Learned estimates of DFT results (not calculations):

With ML-DFT (r2SCAN), we obtain for AgCu12 in I4/mmm an interband ε2 (0.75 eV) of 23.8.